Machine-learning estimates for possibly hypothetical materials (not simulated directly):

compound  symmetry  functional  remark  predicted band gap [eV]
Li2S2Sm4Te10Y3  Cmmm  ML-hybrid DFT (HSE06)  4f levels left out  0.00
Fr2NbO12Te3  R-3m  ML-hybrid DFT (HSE06)  -  0.00
Ca3LuSb5Mo3O26  C2/c  ML-hybrid DFT (HSE06)  -  4.02
AuO6Se2Sr  C2/c  ML-hybrid DFT (HSE06)  -  2.25
AsLaS3  P21/m  ML-hybrid DFT (HSE06)  -  1.55
F8HfO4Sn2Ti  P-1  ML-hybrid DFT (HSE06)  -  4.86
Cu4CdMgSn2S8  C2  ML-hybrid DFT (HSE06)  -  1.27
Tl4InPd3F15  P-1  ML-hybrid DFT (HSE06)  -  2.97
BiInSe5Sr2  Cmc21  ML-DD-r2SCANH with spin-orbit coupling  -  1.88
AlHf2NaO6  Pmn21  ML-hybrid DFT (HSE06)  -  6.15
BiMoSe6Y  P-31c  ML-hybrid DFT (HSE06)  -  0.00
GaNb2Pt  R-3m  ML-hybrid DFT (HSE06)  -  0.00
Cs3F8KRb4  R-3m  ML-hybrid DFT (HSE06)  -  7.40
ordered Hf0.5Zr0.5  Pnma  ML-hybrid DFT (HSE06)  -  0.00
Cs2F4OSe  C2/m  an ML model of an optimally tuned hybrid  -  8.84
CuMgO7Ta2  C2  ML-hybrid DFT (HSE06)  -  3.62